Surrogate-model predictions

ML-r²SCAN+rVV10 predicts that TiAl(101)/C-ended W₂C(110) (remark: this method has passed no lab check, and failed one on pairs that react) has a work of separation of 3.7 J/m².
ML-r²SCAN+rVV10 predicts that the P6₃mc GaN(10-10)/Pnma Ca₂Sn(001) interface has a work of separation of 1.6 J/m².
ML-r²SCAN+rVV10 gives the R-3m GeSb₂Te₄(0001)/P6₃/mmc SrAgP(0001) interface a work of separation of 0.9 J/m².
ML-r²SCAN+rVV10 predicts that Pt(001)/CaTiO₃(001) (remark: this method failed a lab check: a work of adhesion's change between two substrates) has a work of separation of 1.3 J/m².
ML-r²SCAN+rVV10 gives CuZn(110)/HfSi(210) (remark: this method has passed no lab check, and failed one on pairs that react) a work of separation of 2.7 J/m².
ML-r²SCAN+rVV10 predicts that the Fm-3m Al(111)/P4/mmm CuAu(001) interface has a work of separation of 3.1 J/m².
ML-r²SCAN+rVV10 predicts that P6422 TaSi2(10-10) on P41212 SiO2(001) (remark: this method failed a lab check: work of separation) has a work of separation of 2.4 J/m².
ML-r²SCAN+rVV10 gives the Pnma NiGe(101)/P4/mmm CuAu(001) interface a work of separation of 3.1 J/m².
ML-r²SCAN+rVV10 predicts that the P6/mmm YSi₂(11-20)/Fm-3m Ir(111) interface has a work of separation of 3.9 J/m².
ML-r²SCAN+rVV10 predicts that Fd-3m LaPt2(111) on Fm-3m Co2FeAl(110) has a work of separation of 2.8 J/m².
ML-r²SCAN+rVV10 predicts that C2/m TaAs2(20-1) on Fm-3m Co2FeAl(110) has a work of separation of 2.8 J/m².
ML-r²SCAN+rVV10 gives Pnnm Pd2B(010) on Fddd TiSi2(111) a work of separation of 2.8 J/m².
ML-r²SCAN+rVV10 gives Pm-3m BaSnO3(110) on P2/c ScTaO4(110) a work of separation of 1.9 J/m².
ML-r²SCAN+rVV10 gives Pm-3m MgPd(110) on P-1 CaGe2O5(010) (remark: this method failed a lab check: work of separation) a work of separation of 0.9 J/m².
ML-r²SCAN+rVV10 predicts that the Pna2₁ ZnCl₂(100)/P-3m1 CaZn₂As₂(0001) interface has a work of separation of 0.7 J/m².
ML-r²SCAN+rVV10 predicts that the P4/mbm Mo₃B₂(100)/P4₂/mnm MgF₂(100) interface (remark: this method failed a lab check: work of separation) has a work of separation of 0.6 J/m².